Surrogate-model predictions

formula & functional & remark & result \\
\hline
cubic copper(100)/orthorhombic SrSn(001) interface & ML-estimated r2SCAN+rVV10 & - & work of separation per unit area 1.75 J m⁻² \\
rhodium(111) bonded to aluminum fluoride (11−20) & ML-estimated r2SCAN+rVV10 & this method failed a lab check: a work of adhesion's change between two substrates & interface separation energy 0.3 J m⁻² \\
monoclinic Pd5B2(100)/hexagonal carbon(0001) interface & ML-estimated r2SCAN+rVV10 & - & work of separation per unit area 0.79 J m⁻² \\
P-62m TaN(11-20) on P4/mmm TiAl(001) & ML-estimated r2SCAN+rVV10 & - & work of separation per unit area 5.58 J m⁻² \\
tetragonal V3S(110)/orthorhombic AlO2H(100) interface & ML-estimated r2SCAN+rVV10 & this method failed a lab check: work of separation & work of separation per unit area 0.79 J m⁻² \\
cubic Nb3Au(110)/cubic boron nitride (110) interface & ML-estimated r2SCAN+rVV10 & this method failed a lab check: work of separation & work of separation per unit area 3.27 J m⁻² \\
P63/mmc TaS2(0001) on Imm2 Cu2SnTe3(010) & ML-estimated r2SCAN+rVV10 & - & work of separation per unit area 0.33 J m⁻² \\
cubic Co2FeAl(100)/cubic Ti3InN(100) interface & ML-estimated r2SCAN+rVV10 & - & work of separation per unit area 5.53 J m⁻² \\
cubic ScPd3(111)/cubic lithium sulfide (110) interface & ML-estimated r2SCAN+rVV10 & this method failed a lab check: work of separation & work of separation per unit area 1.22 J m⁻² \\
I4/mmm Ba3In2O6(001) on P63/mmc Li3P(0001) & ML-estimated r2SCAN+rVV10 & - & work of separation per unit area 0.99 J m⁻² \\
tetragonal CoGa3(001)/tetragonal copper indium telluride (001) interface & ML-estimated r2SCAN+rVV10 & this method failed a lab check: work of separation & work of separation per unit area 1.99 J m⁻² \\
Cmcm Zr3AlN(021) on Pm-3m TbZn(110) & ML-estimated r2SCAN+rVV10 & - & work of separation per unit area 2.66 J m⁻² \\
tetragonal Mo5Ge3(100)/tetragonal Ca4Bi2O(001) interface & ML-estimated r2SCAN+rVV10 & this method failed a lab check: work of separation & work of separation per unit area 1.32 J m⁻² \\
Cmcm BaPd(010) on P63/mmc Pt2Si3(0001) & ML-estimated r2SCAN+rVV10 & - & work of separation per unit area 1.67 J m⁻² \\
orthorhombic yttrium fluoride (010)/cubic magnesium scandium sulfide (110) interface & ML-estimated r2SCAN+rVV10 & - & work of separation per unit area 0.5 J m⁻² \\
Pnma SrNbO3(101) on Fm-3m CaSe(100) & ML-estimated r2SCAN+rVV10 & this method failed a lab check: work of separation & work of separation per unit area 1.47 J m⁻² \\
Pm-3m ScF3(110) on I4/mmm Sr2ZnN2(001) & ML-estimated r2SCAN+rVV10 & - & work of separation per unit area 0.55 J m⁻² \\
orthorhombic Ti6Ge5(110)/cubic LaRh2(111) interface & ML-estimated r2SCAN+rVV10 & - & work of separation per unit area 3.2 J m⁻² \\
tetragonal CoPt(100)/orthorhombic platinum silicide (100) interface & ML-estimated r2SCAN+rVV10 & - & work of separation per unit area 3.92 J m⁻² \\
cubic rhodium(110)/orthorhombic thallium fluoride (001) interface & ML-estimated r2SCAN+rVV10 & this method failed a lab check: work of separation & work of separation per unit area 1.1 J m⁻² \\
Cmcm Pd3S(001) on Fm-3m DyH2(110) & ML-estimated r2SCAN+rVV10 & - & work of separation per unit area 3.07 J m⁻² \\
trigonal magnesium chloride (0001)/rhombohedral calcium stannate (0001) interface & ML-estimated r2SCAN+rVV10 & - & work of separation per unit area 0.29 J m⁻² \\
I4/mmm Gd2BiO2(101) on P-3m1 CaI2(0001) & ML-estimated r2SCAN+rVV10 & this method failed a lab check: work of separation & work of separation per unit area 0.22 J m⁻² \\
P6222 TaGe2(10-10) on I4/mmm Pa(110) & ML-estimated r2SCAN+rVV10 & - & work of separation per unit area 3.43 J m⁻² \\